Estimated by a model fitted to DFT

{"formula": "polar orthorhombic HfO2", "sg": "Pca21", "case": "As-La pair (As_Hf–La_Hf)", "xc": "ML-estimated HSE06 hybrid DFT", "pairing energy for neutral defects (> 0 is attractive) [eV]": 3.52}